BaS2O7 (P-1) was studied in ML-r2SCAN, where its strongest infrared line wavenumber equals 1174 cm⁻¹. K3ReO5 (Cmcm) was studied in ML-r2SCAN, where its strongest infrared line wavenumber equals 727 cm⁻¹. Within ML-r2SCAN+rVV10 and r2SCAN, Ba1 Cl12 F12 Sb4 Sr1 (P1) is found to have a strongest infrared line wavenumber of 530 cm⁻¹. Ca1 Hf1 Se6 Y2 (Imma) was studied in ML-r2SCAN, where its strongest infrared line wavenumber equals 150 cm⁻¹. Within ML-r2SCAN, In3 N6 Na1 Sr4 (Im-3m) is found to have a strongest infrared line wavenumber of 330 cm⁻¹. Within ML-r2SCAN+U and PBEsol+U, O17 P4 Sn1 V3 Y1 (P-1) is found to have a strongest infrared line wavenumber of 988 cm⁻¹. Cu1 H6 O6 Sr2 (P212121) was studied in ML-r2SCAN and HSE06, where its strongest infrared line wavenumber equals 3554 cm⁻¹. Within ML-r2SCAN+U and HSE06, Cs2BaF4 (P-43m) is found to have a strongest infrared line wavenumber of 241 cm⁻¹. S5 Ti1 Y2 (Pnma) was studied in ML-r2SCAN, where its strongest infrared line wavenumber equals 235 cm⁻¹. P3 Ta1 Zn2 (Cmc21) was studied in ML-r2SCAN, where its strongest infrared line wavenumber equals 336 cm⁻¹. Cs6CuSnO2 (C2/m) was studied in ML-r2SCAN+rVV10 and r2SCAN, where its strongest infrared line wavenumber equals 409 cm⁻¹. Within ML-r2SCAN, Ag1 Br6 Sc1 Zn1 (P-31c) is found to have a strongest infrared line wavenumber of 216 cm⁻¹. Within ML-r2SCAN, B6 Ca1 O18 Sn1 Sr6 (R-3) is found to have a strongest infrared line wavenumber of 1218 cm⁻¹. Within ML-r2SCAN, Ag2 Mg1 S2 Se2 Si1 (C2) is found to have a strongest infrared line wavenumber of 470 cm⁻¹. KYSiGeS5 (Pnma) was studied in ML-r2SCAN+rVV10 and r2SCAN, where its strongest infrared line wavenumber equals 483 cm⁻¹. Within ML-r2SCAN and HSE06, Fe6 O10 Y1 (C2/c) is found to have a strongest infrared line wavenumber of 370 cm⁻¹. Ca1 Cr2 Se7 (P21) was studied in ML-r2SCAN, where its strongest infrared line wavenumber equals 265 cm⁻¹. Within ML-PBEsol+U, PdCrTaO6 (P42nm) is found to have a strongest infrared line wavenumber of 558 cm⁻¹. Cu1 Na6 Nd4 O10 (P-1) was studied in ML-r2SCAN and HSE06, where its strongest infrared line wavenumber equals 284 cm⁻¹. Within ML-r2SCAN+rVV10 and r2SCAN, Ge1 In1 Sc1 Se3 (Cmcm) is found to have a strongest infrared line wavenumber of 146 cm⁻¹. La1 O6 Ra1 Ru1 Zn1 (Cm) was studied in ML-r2SCAN, where its strongest infrared line wavenumber equals 410 cm⁻¹. Within ML-r2SCAN and HSE06, Eu1 O4 Ta1 (P2/c) is found to have a strongest infrared line wavenumber of 552 cm⁻¹. Cu2ZnSiCl2S2 (Fmm2) was studied in ML-r2SCAN, where its strongest infrared line wavenumber equals 431 cm⁻¹. Within ML-r2SCAN, O3 Pr1 Y1 (Pnma) is found to have a strongest infrared line wavenumber of 329 cm⁻¹.